Values estimated by a neural network for real and hypothetical materials:

| Formula | Space group | Method | Remark | Result |
|---|---|---|---|---|
| Mg5Cd3In6Co3Ag | Imm2, orthorhombic | ML-r²SCAN | - | rigidity modulus 29.8 GPa |
| amorphous Sb68Y32 oxynitride with 16% N | - | ML-r²SCAN | a learned potential made the glass | predicted Eg (with band tails) 2.48 eV |
| Nb3Au2 on H-terminated diamond(110) | - | ML-r²SCAN | - | interfacial energy 0.74 J m⁻² |
| C24H8O6 | P2_1/c, monoclinic | ML-r²SCAN, quasi-harmonic to first order | - | average linear CTE at room temperature (r2SCAN) 16.6 10⁻⁶/K |